crystal; symmetry; case; theory; remark; result
Zr3Cu8; Pnma; -; ML-r2SCAN meta-GGA; -; intraband plasma frequency 2.56 eV
Al2O3; R-3c; Fe on Al's site; ML-HSE06 hybrid DFT; further charges may be stable; transition level ε(0/-) measured from the VBM 4.26 eV
Pt4Pd4LaSr; Imma; -; ML-r2SCAN meta-GGA; -; electron-phonon resistivity at 300 K 29.5 μΩ·cm
CdAg2GeTe3Se; Cm; point defect H(i), growth conditions most conducive to defect formation; ML-r2SCAN+rVV10 with HSE06 band edges; further charges may be stable; formation energy (EF = Eg/2) 1.46 eV
Al2Mo3O12; Pbcn; N on O's site; ML-HSE06 hybrid DFT; further charges may be stable; transition level ε(+/0) measured from the VBM 1.25 eV
BiRhTe (100); P21/c; -; ML-RPBE; -; Ead of H using RPBE 0.09 eV
Ga0.5625In0.4375As/In0.3125Al0.6875As0.25P0.75 heterostructure, (001) orientation, at the in-plane lattice constant of GaSb; -; -; ML-HSE06 + spin-orbit coupling; this method failed a lab check; conduction band offset of In0.3125Al0.6875As0.25P0.75 with respect to In0.4375Ga0.5625As 0.67 eV
Zn3Sc4Cs6Se2S10; Ibam; -; ML-r2SCAN+rVV10; -; effective mass (holes) 1.68 m₀
amorphous MgCaOx (Mg:Ca = 84:16); -; -; ML-r2SCAN with HSE06's shift; "a learned potential made the glass; this method failed a lab check"; estimated Tauc gap 4.26 eV
ordered Mg0.25Cd0.25Zn0.5As; P21; -; ML-r2SCAN meta-GGA; -; modulus of elasticity in shear 32.6 GPa
ZnHgAsI; Pmma; point defect H(i); an ML model of the study of a defect (r2SCAN+rVV10, against HSE06's band edges); further charges may be stable; E_form (mid-gap Fermi level, growth conditions favoring the defect) 1.46 eV
Al3Sc4Si3N11; Pnma; -; ML-r2SCAN meta-GGA; -; estimated band-gap energy 2.29 eV